Estimates for ideal, clean interfaces

| crystal | theory | remark | interfacial work of separation [J/m2] |
|---|---|---|---|
| Im-3m W(100) on I4/mcm Zr2Ni(101) | estimated r2SCAN+rVV10 | - | 5.17 |
| ScS (100) [Fm-3m]/Bi2Ir2O7 (100) [Fd-3m] stack | estimated r2SCAN+rVV10 | - | 2.72 |
| Mo3Si (110) [Pm-3n]/SrCN2 (01-12) [R-3m] stack | estimated r2SCAN+rVV10 | this method failed a lab check: work of separation | 1.74 |
| CrB (111) [Cmcm]/K2PtCl6 (110) [Fm-3m] stack | estimated r2SCAN+rVV10 | this method failed a lab check: work of separation | 0.62 |
| Ta2N (10-10) [P-31m]/Nb3Sn (110) [Pm-3n] stack | estimated r2SCAN+rVV10 | - | 5.09 |
| Th (100) [Fm-3m]/Co2Si (001) [Pnma] stack | estimated r2SCAN+rVV10 | - | 3.86 |
| Fm-3m TaN(100) on R-3m SnSb2Te4(0001) | estimated r2SCAN+rVV10 | this method failed a lab check: work of separation | 0.93 |
| TaRu (110) [P4/mmm]/BaB2Se6 (001) [Cmce] stack | estimated r2SCAN+rVV10 | this method failed a lab check: work of separation | 2.66 |
| PtGe2 (110) [Pnnm]/InAs (100) [F-43m] stack | estimated r2SCAN+rVV10 | this method failed a lab check: work of separation | 1.52 |
| RuO2 (100) [P42/mnm]/CsS (011) [Immm] stack | estimated r2SCAN+rVV10 | this method failed a lab check: work of separation | 0.62 |
| Mo (100) [Im-3m]/Pd3B (110) [Pnma] stack | estimated r2SCAN+rVV10 | - | 4.06 |
| Ga (010)/Sc2Si2O7 (110) | estimated r2SCAN+rVV10 | this method failed a lab check: a work of adhesion's change between two substrates | 0.55 |
| Cu (100) [Fm-3m]/MoO2 (010) [P21/c] stack | estimated r2SCAN+rVV10 | - | 1.37 |
| Pb (001)/WO3 (001) | estimated r2SCAN+rVV10 | this method failed a lab check: a work of adhesion's change between two substrates | 0.58 |
| Cmcm HfTe5(010) on P4/mmm NbIr(100) | estimated r2SCAN+rVV10 | - | 1.98 |
| NdSe (100) [Fm-3m]/TiN (100) [Fm-3m] stack | estimated r2SCAN+rVV10 | - | 1.17 |
| TiP2S6 (100) [Fdd2]/LaInO3 (110) [Pnma] stack | estimated r2SCAN+rVV10 | - | 0.81 |
| P63/mmc Nb2AlC(0001) on Pbcn Mo2C(010) | estimated r2SCAN+rVV10 | - | 5.17 |
| Ge (110) [Fd-3m]/LaTaO4 (001) [P21/c] stack | estimated r2SCAN+rVV10 | - | 0.73 |
| Lu (0001) [P63/mmc]/V8N (110) [P42/mnm] stack | estimated r2SCAN+rVV10 | - | 3.48 |
| Pnma Co2Si(100) on Fm-3m GdSb(100) | estimated r2SCAN+rVV10 | - | 2.73 |
| FeNi3 (110) [Pm-3m]/MgTe2 (110) [Pa-3] stack | estimated r2SCAN+rVV10 | this method failed a lab check: work of separation | 2 |
| RhSi (110) [P213]/NdTe (100) [Fm-3m] stack | estimated r2SCAN+rVV10 | - | 1.72 |
| TiC (100) [Fm-3m]/C (0001) [P63/mmc] stack | estimated r2SCAN+rVV10 | - | 0.41 |
| Pbcn Mo2C(010) on Pnma Fe3C(010) | estimated r2SCAN+rVV10 | - | 5.26 |
| P63/mmc Ho(0001) on P63/mmc Tm(10-10) | estimated r2SCAN+rVV10 | - | 2.34 |
| I4/mmm In(101) on R-3m CdCl2(0001) | estimated r2SCAN+rVV10 | this method failed a lab check: work of separation | 0.24 |
| Na (110) [Im-3m]/In (101) [I4/mmm] stack | estimated r2SCAN+rVV10 | - | 0.92 |
| F-43m BP(110) on P4/nmm BaHCl(001) | estimated r2SCAN+rVV10 | - | 0.31 |
| Pd (110) [Fm-3m]/TlI (010) [Cmcm] stack | estimated r2SCAN+rVV10 | this method failed a lab check: work of separation | 1.4 |
| Y(0001) on MoO2(100) (tugarinovite structure) | estimated r2SCAN+rVV10 | this method has passed no lab check, and failed one on pairs that react | 3.29 |
| LaOCl (001) [P4/nmm]/ScF3 (100) [Pm-3m] stack | estimated r2SCAN+rVV10 | - | 0.59 |